# Values estimated by a neural network for known or invented materials (not simulated directly)

Task: estimate the ML-r2SCAN meta-GGA result for As2CdCo3 (Cmcm).
Answer: bulk elastic modulus 126 GPa

Q: What does ML-r²SCAN+rVV10 with HSE06 band edges give for SrTl(100) on BaZrO3(100) (remark: this method failed a lab check)?
A: The n-type barrier height is 0.35 eV.

Task: estimate the ML-HSE06 hybrid DFT result for AgF4NaO4V2 (Pma2).
Answer: predicted band gap Eg 3.02 eV

Task: estimate the ML-r²SCANh result for In17O16(AsPO6)(AsO4)5 (P1).
Answer: predicted band gap Eg 2.81 eV

Task: estimate the ML-r2SCAN meta-GGA result for NiRhY2 (P2_1/m).
Answer: bulk elastic modulus 91 GPa

Q: What does ML-r²SCAN+rVV10 with HSE06 band edges give for Al(100) on LaCuO2(01-12), fit 2 (remark: this method failed a lab check)?
A: The n-type barrier height is 1.07 eV.

Task: estimate the ML-r²SCAN+rVV10 result for Bi4Se4Sn (P-3m1).
Answer: bulk elastic modulus 36.9 GPa

Q: What does ML-r²SCAN+rVV10 give for one rubidium and one gallium atom with their lattice sites swapped in GaRbS2 (P-1) (charge: 0)?
A: The total energy change on exchanging the positions of two nearby atoms is 3.62 eV.

Task: estimate the ML-r2SCAN meta-GGA result for Ge(111) contacted by PdCu.
Answer: interface energy -0.46 J m-2

Task: estimate the ML-r²SCAN+rVV10 result for melt-quenched amorphous In2O3–Ga2O3–ZnO–SnO2 (36 mol% In2O3, 24 mol% Ga2O3, 22.4 mol% ZnO, 17.6 mol% SnO2) (remark: a learned potential made the glass).
Answer: elastic modulus 111 GPa

Q: What does ML-r2SCAN meta-GGA give for an AuNb electrode on a-HfO2 (remark: a learned potential made the glass)?
A: The work per unit area to separate the interface without relaxation is 1.44 J m-2.

Q: What does ML-r2SCAN meta-GGA give for the (1 1 2) facet of ordered InSb0.5P0.5 (P-4m2)?
A: The surface formation energy is 0.50 J m-2.

Task: estimate the ML model of the study of a defect (r²SCAN+rVV10, against HSE06's band edges) result for a H interstitial defect in ordered Mg0.25Hg0.75As4 (P1) (remark: further charges may be stable).
Answer: E_f(defect) at EF = (EV + EC)/2 for the most favorable chemical potentials 1.08 eV

Q: What does ML-r2SCAN meta-GGA give for the (0 0 1) facet of Ag2MgS4Sn (I-42m)?
A: The surface formation energy is 0.36 J m-2.

Q: What does ML-r2SCAN meta-GGA give for AlGaN2(10-10) contacted by C49-TiSi2?
A: The interface energy is 1.02 J m-2.

Task: estimate the ML-r²SCAN+rVV10 with HSE06 band edges result for Fm-3m ScSe(100) on Fd-3m Ge(110), fit 2 (remark: this method failed a lab check).
Answer: n-type barrier height 0.89 eV